| Compound | Space group | Method | Result |
|---|---|---|---|
| Al2H8Pb2BrNO8 | I-4 | ML-r2SCAN, without spin-orbit coupling, over all directions | mean electron effective mass 1.03 m_e |
| BaMg2 | I4_1/amd | ML-DFT-r2SCAN | phonon-limited resistivity at 300 K 60 μΩ cm |